Formula, Space group, Case, Theory, Migration barrier [eV]
tetragonal Cu2 F1 P1 S4, "P4212, no. 90", "Cu vacancy migration, ion charge: 2, path: the easiest", ML-HSE06 on a learned potential's paths, 0.59
Pt, Fm-3m, "Pt migration by the vacancy mechanism, path: the easiest", ML-r2SCAN on a learned potential's paths, 1.27
Li3LaSe3, R-3, "Li migration by the vacancy mechanism, charge: 1, path: the easiest", ML-r2SCAN on a learned potential's paths, 0.60
cubic ordered HgTe0.75S0.25, "P-43m, no. 215", "S interstitial migration, path: the easiest", ML-r2SCAN+rVV10 on a learned potential's paths, 0.40